Estimates for ideal, clean interfaces

We ran estimated r2SCAN+rVV10 on Fe3Al(100) [Fm-3m]/RuAl(110) [Pm-3m] and found that its work of separation is 3.9 J/m².

When TiSi(001) [Pnma]/HoMg(100) [Pm-3m] is calculated with estimated r2SCAN+rVV10, the work of separation is 2.7 J/m².

When NbSi2(0001) [P6_222]/K3As(0001) [P6_3/mmc] is calculated with estimated r2SCAN+rVV10 (remark: this method failed a lab check: work of separation), the work of separation is 0.7 J/m².

When NiMnSb(110) [F-43m]/Ru(0001) [P6_3/mmc] is calculated with estimated r2SCAN+rVV10, the work of separation is 3.6 J/m².

When BaPd(010) [Cmcm]/WC(10-10) [P-6m2] is calculated with estimated r2SCAN+rVV10, the work of separation is 1.9 J/m².

We ran estimated r2SCAN+rVV10 on YZn(111) [Pm-3m]/HfB2(10-11) [P6/mmm] and found that its work of separation is 3.1 J/m².

When I4/mcm CoSn2(110) on Cmcm CaAg(111) is calculated with estimated r2SCAN+rVV10, the work of separation is 1.9 J/m².

When Fd-3m MgCu2(100) on Fm-3m Au(100) is calculated with estimated r2SCAN+rVV10, the work of separation is 2.9 J/m².

We ran estimated r2SCAN+rVV10 on CaPtO3(110) [Cmcm]/TiPtGe(110) [F-43m] and found that its work of separation is 4 J/m².

We ran estimated r2SCAN+rVV10 on Pm-3m MgPd(100) on P213 PtAl(100) and found that its work of separation is 2.9 J/m².

When Ru5Si3(100) [Pbam]/ScGe(010) [Cmcm] is calculated with estimated r2SCAN+rVV10, the work of separation is 3.6 J/m².

We ran estimated r2SCAN+rVV10 on IrSi(011) [Pnma]/Sn(110) [I4_1/amd] and found that its work of separation is 1.8 J/m².

When Fm-3m Co2FeGa(111) on P-3m1 Pr2O3(0001) is calculated with estimated r2SCAN+rVV10 (remark: this method failed a lab check: work of separation), the work of separation is 2.2 J/m².

When LaPd3(110) [Pm-3m]/GaF3(10-14) [R-3c] is calculated with estimated r2SCAN+rVV10 (remark: this method failed a lab check: work of separation), the work of separation is 1.9 J/m².

When Pt2Si3(0001) [P6_3/mmc]/TiSi2(010) [Cmcm] is calculated with estimated r2SCAN+rVV10, the work of separation is 3.2 J/m².

We ran estimated r2SCAN+rVV10 on TmIn3(110) [Pm-3m]/Zr5Si3(10-10) [P6_3/mcm] and found that its work of separation is 2.8 J/m².

We ran estimated r2SCAN+rVV10 on SrZn2As2(0001) [P-3m1]/ZnTe(111)A [F-43m] and found that its work of separation is 0.7 J/m².

We ran estimated r2SCAN+rVV10 on La(111)/SiO2(101) (α-cristobalite structure) (remark: this method failed a lab check: a work of adhesion's change between two substrates) and found that its work of separation is 0.3 J/m².

We ran estimated r2SCAN+rVV10 on Fm-3m CaF2(110) on Pnma SnS(100) and found that its work of separation is 0.4 J/m².

When LaSn3(111) [Pm-3m]/ZnO(0001)B [P6_3mc] is calculated with estimated r2SCAN+rVV10 (remark: this method failed a lab check: work of separation), the work of separation is 2.1 J/m².

We ran estimated r2SCAN+rVV10 on DyNiSb(110) [F-43m]/SiC(110) [F-43m] and found that its work of separation is 2.6 J/m².

When LuNbO4(22-1) [C2/c]/Ho2O2Se(0001) [P-3m1] is calculated with estimated r2SCAN+rVV10, the work of separation is 1.7 J/m².

When Y2C(0001) [R-3m]/Ti3Al(10-10) [P6_3/mmc] is calculated with estimated r2SCAN+rVV10, the work of separation is 2.6 J/m².

We ran estimated r2SCAN+rVV10 on Fm-3m Co(111) on Cmcm ZrSi(010) and found that its work of separation is 3.8 J/m².